# ML estimates

a-Hf0.77Ti0.23O1.33N0.44 by ML-r2SCAN+rVV10 (remark: a learned potential made the glass) -> mean coordination of the cations 5.98
a-La2O3-P2O5-Na2O (27 mol% P2O5 and 24 mol% Na2O, balance La2O3) by ML-r2SCAN+rVV10 (remark: a learned potential made the glass) -> mean coordination of the cations 5.86